| compound | space group | functional | static dielectric constant ε0 |
|---|---|---|---|
| LiMn6O12 | P1 | ML-DFT (r2SCAN) | 14.2 |